Estimates from a network trained on simulations for possibly hypothetical materials (not calculations):

Calculations on Rb3Ce2MgS6 (C2/m) with ML-r2SCAN+rVV10 yield a formation energy from the elements of -1.91 eV per atom.